Estimated by a model fitted to DFT

Compound & Method & Remark & Work of separation [J/m²] \\
\hline
Pm-3m TiIr3(111) on P3221 SiO2(10-10) & estimated r2SCAN+rVV10 & this method failed a lab check: work of separation & 3.07 \\
film of β-Mo2N(001) on cubic Si(100) & estimated r2SCAN+rVV10 & this method failed a lab check: work of separation & 2.9 \\